KZr2Cu5P6O24 (No. 9) | ML-r²SCAN | ε(0) 11.8
Ni7PtGa16S32 (No. 12) | ML-r²SCAN and r²SCAN+rVV10 | ε(0) 10.2
neodymium orthoantimonate (NdSbO4) (No. 177) | ML-r²SCAN | ε(0) 11.7
MgZnSe2 (Pna21) | ML-r²SCAN | ε(0) 7.9